Predictions of a model fitted to DFT for real and hypothetical materials.

Calculations on Ta6CrPd (space group I4/mmm) with ML-r2SCAN yield a bare plasma frequency ω_pl of 4.46 eV.

With ML-r2SCAN, we obtain for TaRhRaO₆ (space group P2/c) a modulus of rigidity of 39.8 GPa.

Calculations on ScIrTe₄ (space group P6₃/mmc) with ML-r2SCAN+rVV10 yield an estimated E_g of 0.00 eV.

With ML-r2SCAN, we obtain for SrSn4O9 (space group P4/n) an ε(0) of 11.1.

With ML-r2SCAN, we obtain for ScLi₄SbO₆ (space group C2) (at 300 K) a lattice thermal conductivity κ_l in the absence of isotopic disorder of 3.3 W/(m K).

With ML-r2SCAN, we obtain for a NiSc gate on a-Al₂O₃ (remark: a learned potential made the glass) an ideal work of separation with unrelaxed surfaces of 3.20 J/m².

With ML-r2SCAN+U, we obtain for a neutral Ca vacancy defect (Va_Ca) in VCaO₃ (space group P2₁/m) (Ca-rich) a formation enthalpy of 6.00 eV.

Calculations on a dilute solid solution of copper in indium (space group I4/mmm) with ML-r2SCAN yield a solution energy relative to the elemental solute of 0.77 eV.

Calculations on Al48HfGe11O96 (space group C2/m) with ML-r2SCAN yield an electron effective mass of 0.48 mₑ.

With ML-r2SCAN, we obtain for Sn₆Cu₂Na₆TeSe₉ (space group P2₁/c) a high-frequency dielectric constant ε_∞ (r2SCAN) of 9.9.

Calculations on a (102)-oriented AlBeSbO surface (space group Pmn2₁) with ML-r2SCAN yield a DFT-r2SCAN CO adsorption energy of -0.86 eV.

Calculations on an AlCd gate on a-SiO₂ with ML-r2SCAN (remark: a learned potential made the glass; this method failed a lab check) yield an effective work function of the metal on the dielectric of 3.86 eV.